Estimates for ideal, clean interfaces

Im-3m Fe(110) on Pm-3m Ni3Si(110)
functional: ML-r2SCAN+rVV10
W_sep: 4.56 J/m2

Cu₁₅Si₄(110) (I4̄3d)/HoAuSn(110) (F4̄3m) stack
functional: ML-r2SCAN+rVV10
remark: this method failed a lab check: work of separation
W_sep: 2.5 J/m2

CoSn(0001) (P6/mmm)/LaZn₅(112̄1) (P6/mmm) stack
functional: ML-r2SCAN+rVV10
W_sep: 3.06 J/m2

PdF₄(110) (Fdd2)/AlInN₂(110) (Pmc2₁) [wurtzite (10-10)] stack
functional: ML-r2SCAN+rVV10
W_sep: 2.59 J/m2

R-3m Bi(01-12) on P4/mmm SrNb4O6(001)
functional: ML-r2SCAN+rVV10
W_sep: 0.84 J/m2

NiAl(111) (Pm3̄m)/CaAg(001) (Cmcm) stack
functional: ML-r2SCAN+rVV10
W_sep: 2.42 J/m2

Ta₂C(0001) (P3̄m1)/VP(101̄0) (P6₃/mmc) stack
functional: ML-r2SCAN+rVV10
W_sep: 3.99 J/m2

C2/c Ta6S(001) on Cmc21 Si2N2O(100)
functional: ML-r2SCAN+rVV10
remark: this method failed a lab check: work of separation
W_sep: 3.6 J/m2